Compound & Symmetry & Theory & Remark & ω$_{max}$(Γ) [cm-1] \\
\hline
LaCl4 & Cm & ML-r²SCAN+rVV10 & without LO-TO splitting & 344 \\
B$_{6}$MgNi$_{2}$O$_{48}$S$_{12}$ & C2/c & ML-HSE06 & without LO-TO splitting & 1488 \\
Tl12Cu3C2Se3O22 & P-1 & ML-r2SCAN & without LO-TO splitting & 1348 \\
CdMg$_{2}$S$_{4}$Zn & I-42m & ML-HSEsol & without LO-TO splitting & 356 \\
Li$_{3}$LuO$_{12}$Ta$_{2}$Ti$_{2}$ & Pn-3 & ML-HSE06 & without LO-TO splitting & 881 \\
Co2Al2O7 & Fd-3m & ML-r²SCAN+U & without LO-TO splitting & 784 \\
Cu$_{2}$GeMgSe$_{4}$ & I-4 & ML-r2SCAN & without LO-TO splitting & 295 \\
GaO$_{5}$Re & P2$_{1}$2$_{1}$2$_{1}$ & ML-r2SCAN & without LO-TO splitting & 1039 \\
CsLiHgTe2 & I-4m2 & ML-r²SCAN+rVV10 & without LO-TO splitting & 303 \\
O$_{7}$Si$_{2}$V$_{2}$ & P-31m & ML-r²SCAN+U & without LO-TO splitting & 1086 \\
Ag$_{2}$CuFe$_{3}$Se$_{6}$ & P6$_{3}$ & ML-r²SCAN+rVV10 & without LO-TO splitting & 278 \\
Ba$_{8}$O$_{24}$Te$_{4}$Zr$_{3}$ & I4/mmm & ML-r2SCAN & without LO-TO splitting & 767 \\